Neither calculated nor measured, every value below is a machine-learned model's estimate of what the named method would find. Some random noise has been added.

For the Se_Si substitutional defect placed at the Au-on-Si(111) interface (remark: an idealized interface), the dopant segregation energy (positive if the dopant prefers the semiconductor interior to every interface site) expected from ML-estimated r2SCAN is about -1.85 eV.
For the best-site segregation energy (interface minus semiconductor interior) of an interface between ScGe and SiGe(001) containing the Zn-on-Si substitution (remark: an idealized interface), ML-estimated r2SCAN yields -1.9 eV.
We consider an extra Cr atom between lattice sites at the plane of contact between ScPt and SiGe(001) (remark: an idealized interface), for which the ML-estimated r2SCAN interface segregation energy (referenced to the dopant inside the semiconductor, negative if the best interface site attracts it) is about -2.1 eV.
Question: For one As atom in place of a host Si atom at the interface between ZrGe and Si(111) (remark: an idealized interface), what is the segregation energy (final minus initial energy as the dopant leaves the semiconductor interior for the best interface site) in ML-estimated r2SCAN? Answer: -1.1 eV.
The ML-estimated r2SCAN prediction for the interface segregation energy (referenced to the dopant inside the semiconductor, negative if the best interface site attracts it) of Te occupying one Si site at the Si(001) face beneath a layer of TaB2 (remark: an idealized interface) is about -1.1 eV.
In ML-estimated r2SCAN, the interfacial segregation energy (energy at the preferred interface site, taking the semiconductor interior as zero) associated with the Mo (bcc)/Ge(001) heterointerface hosting one W atom in an interstitial position (remark: an idealized interface) is -2.7 eV.
For Ga on a host lattice site sitting between the Hf3Si2 film and the Ge(111) surface (remark: an idealized interface), the interfacial segregation energy at the ML-estimated r2SCAN level of theory is about -0.68 eV.
Next is one Sn atom in place of a host Si atom at the buried interface of ZrN0.19O1.71-covered SiGe3(001) (remark: an idealized interface; a learned potential made the glass), where ML-estimated r2SCAN puts the segregation energy (energy change on moving the dopant from inside the semiconductor to its most stable interface site) at 0.0 eV.
Using ML-estimated r2SCAN, we find that the interfacial segregation energy (energy at the preferred interface site, taking the semiconductor interior as zero) for Al at an interstitial site located at the Si(111)/TiCr2 boundary (remark: an idealized interface) is about -1.8 eV.
For a system consisting of an extra W atom between lattice sites at the junction of Y2Zr2O7 and Si3Ge(001) (remark: an idealized interface; a learned potential made the glass), the ML-estimated r2SCAN bulk-to-interface transfer energy (dopant energy at the best interface site minus that in the semiconductor) is about 0.0 eV.
We report the ML-estimated r2SCAN solute segregation energy (energy with the dopant at its preferred interface site less that with it in the semiconductor) for the Li interstitial sitting between the IrO2 (rutile type) film and the Si(110) surface (remark: an idealized interface) as -1.24 eV.
Note that the ML-estimated r2SCAN best-site segregation energy (interface minus semiconductor interior) for the Ga2O3/Si3Ge(001) heterointerface hosting Cl at an interstitial site (remark: an idealized interface; a learned potential made the glass) is -2.5 eV.
With the ML-estimated r2SCAN functional, the segregation energy (best interface site versus semiconductor bulk, negative values favour pile-up) for the Ni interstitial where Sc5Si3 (Mn5Si3 type) meets SiGe(001) (remark: an idealized interface) works out to -1.97 eV.
When a single Hf interstitial at the buried interface of Mo3Si-covered Si(111) (remark: an idealized interface) is treated with ML-estimated r2SCAN, the dopant segregation energy (best interface site relative to the semiconductor interior, negative if the interface is preferred) is -2.1 eV.
For an interface between Ti2In5 (relaxed from COD 7222709) and Si(111) containing one Sn atom in place of a host Si atom (remark: an idealized interface), the dopant segregation energy at the ML-estimated r2SCAN level of theory is -0.4 eV.
The predicted segregation energy per dopant atom for an interstitial H atom at the Si(110) face beneath a layer of VSi2 (CrSi2 type) (remark: an idealized interface), using ML-estimated r2SCAN, is -1.23 eV.
ML-estimated r2SCAN predicts the dopant segregation energy for Ga at a site normally held by Si in the interfacial region of Ir (fcc)/SiGe(110) (remark: an idealized interface) to be about -0.4 eV.
